A fitted model's guesses

With ML-r2SCAN+rVV10, we obtain for 2L-InSb₂S₄Cl (remark: this method failed a lab check) a work of separation of 0.412 J/m².
Calculations on 2L-VGeTe₃ with ML-r2SCAN+rVV10 (remark: this method failed a lab check) yield a work of separation of 0.299 J/m².
With ML-r2SCAN+rVV10, we obtain for 2L-AgSe (remark: this method failed a lab check) a work of separation of 0.383 J/m².
With ML-r2SCAN+rVV10, we obtain for bilayer ZrNbS4 (remark: this method failed a lab check) a work of separation of 0.328 J/m².
With ML-r2SCAN+rVV10, we obtain for bilayer YHCl (remark: this method failed a lab check) a work of separation of 0.227 J/m².
With ML-r2SCAN+rVV10, we obtain for 2L-Pb₂Bi₂S₅ (remark: this method failed a lab check) a work of separation of 0.286 J/m².
With ML-r2SCAN+rVV10, we obtain for 2L-CuSe₂Bi (remark: this method failed a lab check) a work of separation of 0.367 J/m².
With ML-r2SCAN+rVV10, we obtain for 2L-CoPS₄ (remark: this method failed a lab check) a work of separation of 0.264 J/m².
With ML-r2SCAN+rVV10, we obtain for 2L-AlGeTe (remark: this method failed a lab check) a work of separation of 0.241 J/m².
With ML-r2SCAN+rVV10, we obtain for 2L-CoS (remark: this method failed a lab check) a work of separation of 0.412 J/m².
Calculations on bilayer Sb2GaSe2 with ML-r2SCAN+rVV10 (remark: this method failed a lab check) yield a work of separation of 0.288 J/m².
Calculations on bilayer ScSe3 with ML-r2SCAN+rVV10 (remark: this method failed a lab check) yield a work of separation of 0.380 J/m².
With ML-r2SCAN+rVV10, we obtain for 2L-TcOCl₂ (remark: this method failed a lab check) a work of separation of 0.237 J/m².
With ML-r2SCAN+rVV10, we obtain for bilayer GeOCl (remark: this method failed a lab check) a work of separation of 0.211 J/m².
With ML-r2SCAN+rVV10, we obtain for 2L-I₂O₃ (remark: this method failed a lab check) a work of separation of 0.482 J/m².
With ML-r2SCAN+rVV10, we obtain for bilayer GeSb2Te4 (remark: this method failed a lab check) a work of separation of 0.328 J/m².
Calculations on 2L-SSeO₃(H₂O) with ML-r2SCAN+rVV10 (remark: this method failed a lab check) yield a work of separation of 0.264 J/m².
Calculations on 2L-AgC₂N₂H₂Se₂Cl with ML-r2SCAN+rVV10 (remark: this method failed a lab check) yield a work of separation of 0.308 J/m².
With ML-r2SCAN+rVV10, we obtain for 2L-Mg₃Si₄O₁₀(OH)₂ (remark: this method failed a lab check) a work of separation of 0.247 J/m².
With ML-r2SCAN+rVV10, we obtain for 2L-NaVCl₆ (remark: this method failed a lab check) a work of separation of 0.236 J/m².
With ML-r2SCAN+rVV10, we obtain for 2L-BaAsTe (remark: this method failed a lab check) a work of separation of 0.300 J/m².
With ML-r2SCAN+rVV10, we obtain for bilayer ZrSe (remark: this method failed a lab check) a work of separation of 0.483 J/m².
With ML-r2SCAN+rVV10, we obtain for bilayer NbInS4 (remark: this method failed a lab check) a work of separation of 0.289 J/m².